Surrogate-model predictions

At the estimated r2SCAN+rVV10 level, P63/mmc PdTe(10-10) on C2/m Ni3Sn4(20-1) shows a work of separation W_sep of 1.29 J/m2.
According to estimated r2SCAN+rVV10, B-terminated ReB2(0001) covered by RuAl(110) (remark: this method has passed no lab check, and failed one on pairs that react) has a work of separation W_sep of 3.74 J/m2.
According to estimated r2SCAN+rVV10, a film of tetragonal Si3Ge(210) [diamond structure (310)] on orthorhombic InVO4(001) has a work of separation W_sep of 2.37 J/m2.
According to estimated r2SCAN+rVV10, P63/mmc Nb4AlC3(0001) on I4/mcm V5Si3(101) has a work of separation W_sep of 4.5 J/m2.
According to estimated r2SCAN+rVV10, a film of AlB2-type YbSi2(11-20) on trigonal Sc2C(01-11) has a work of separation W_sep of 1.89 J/m2.
At the estimated r2SCAN+rVV10 level, a film of cubic Mo3Ga(111) on cubic ThN(111) shows a work of separation W_sep of 3.81 J/m2.
At the estimated r2SCAN+rVV10 level, a film of hexagonal Co(0001) on cubic BaSnO3(100) (remark: this method failed a lab check: work of separation) shows a work of separation W_sep of 1.77 J/m2.
According to estimated r2SCAN+rVV10, B-terminated MgB2(10−14) covered by Mg(0001) (remark: this method has passed no lab check, and failed one on pairs that react) has a work of separation W_sep of 1.58 J/m2.
At the estimated r2SCAN+rVV10 level, a film of hexagonal Ti(10-11) on rhombohedral Ti5Al2C3(0001) shows a work of separation W_sep of 4.08 J/m2.
According to estimated r2SCAN+rVV10, a film of rhombohedral KSmS2(10-14) on cubic HfO2(110) has a work of separation W_sep of 0.88 J/m2.
At the estimated r2SCAN+rVV10 level, a film of orthorhombic Ti6Ge5(110) on monoclinic Pd5B2(201) shows a work of separation W_sep of 3.33 J/m2.
At the estimated r2SCAN+rVV10 level, a film of tetragonal ZnSiAs2(110) on rhombohedral RbTbSe2(10-11) shows a work of separation W_sep of 0.33 J/m2.
At the estimated r2SCAN+rVV10 level, a film of orthorhombic GaO2H(100) on rhombohedral LiRhO2(10-14) shows a work of separation W_sep of 1 J/m2.
According to estimated r2SCAN+rVV10, a film of hexagonal VP(10-10) on cubic CuI(100) (remark: this method failed a lab check: work of separation) has a work of separation W_sep of 1.02 J/m2.
At the estimated r2SCAN+rVV10 level, a film of cubic FeRh(110) on rhombohedral RbHoSe2(0001) (remark: this method failed a lab check: work of separation) shows a work of separation W_sep of 0.35 J/m2.
According to estimated r2SCAN+rVV10, a film of orthorhombic PtGe2(110) on tetragonal MnGa(001) has a work of separation W_sep of 2.84 J/m2.